Crystal & Space group & Method & Hole mass [m_e] \\
\hline
BaZnMnF6 & P312 & ML-r²SCAN+U & 18.3 \\
Hg2GeTe4 & P2_1 & ML-r²SCAN+rVV10 & 0.46 \\
KHAu2O4 & P21/c & ML-r²SCAN+rVV10 & 3.17 \\
Mg5EuH12 & C2/m & ML-r²SCAN+rVV10 & 12.6 \\